- film of orthorhombic Ni3B(001) on cubic Au(110): ML-r2SCAN+rVV10 (remark: this method failed a lab check) work of separation 3.3 J/m^2